Estimated by a model fitted to DFT

With estimated r2SCAN+rVV10, we obtain for cubic Cu$_3$Au(110) grown on cubic DyH$_2$(110) a work of separation of 2.41 J/m².
With estimated r2SCAN+rVV10, we obtain for the Y(0001)/GaN(10−10) interface (remark: this method failed its lab check) a work of separation of 2.92 J/m².
Calculations on tetragonal CuAu(110) grown on tetragonal Co$_2$B(101) with estimated r2SCAN+rVV10 yield a work of separation of 3.11 J/m².
Calculations on Pd(111) on NaF(110) (rock salt structure) with estimated r2SCAN+rVV10 (remark: this method failed a lab check: a work of adhesion's change between two substrates) yield a work of separation of 0.63 J/m².
With estimated r2SCAN+rVV10, we obtain for the In(101)/BaO(001) interface (remark: this method failed a lab check: a work of adhesion's change between two substrates) a work of separation of 0.74 J/m².
With estimated r2SCAN+rVV10, we obtain for cubic MgO(100) grown on cubic CaSe(100) a work of separation of 0.4 J/m².
Calculations on cubic Na(100) grown on cubic CaS(100) with estimated r2SCAN+rVV10 (remark: this method failed a lab check: work of separation) yield a work of separation of 0.44 J/m².
Calculations on the La(001)/V$_2$C(110) interface with estimated r2SCAN+rVV10 (remark: this method has passed no lab check, and failed one on pairs that react) yield a work of separation of 3.04 J/m².